Predictions of a model fitted to DFT (not first-principles results)

[ML-r²SCAN] amorphous Sb76Ge24 oxide (remark: a learned potential made the glass): dielectric constant κ (static) = 13.4
[ML-r²SCAN] non-crystalline W0.7Ta0.3O2.85 (remark: a learned potential made the glass): dielectric constant κ (static) = 13.5
[ML-r²SCAN] non-crystalline zirconium scandium strontium oxynitride (Zr0.81Sc0.1Sr0.09O1.353N0.338) (remark: a learned potential made the glass): dielectric constant κ (static) = 24.3
[ML-r²SCAN] amorphous Zr54Mg28Zn11In7 oxide (remark: a learned potential made the glass): dielectric constant κ (static) = 19.3
[ML-r²SCAN] amorphous Hf82Mg18 oxynitride with 14% N (remark: a learned potential made the glass): dielectric constant κ (static) = 19.7
[ML-r²SCAN] non-crystalline Se0.69As0.28Te0.03 (remark: a learned potential made the glass): dielectric constant κ (static) = 10.9
[ML-r²SCAN] non-crystalline aluminum scandium silicon oxynitride (Al0.55Sc0.26Si0.19O0.638N0.638) (remark: a learned potential made the glass): dielectric constant κ (static) = 12.3
[ML-r²SCAN] amorphous Ta17In38Se45 (remark: a learned potential made the glass): dielectric constant κ (static) = 24.4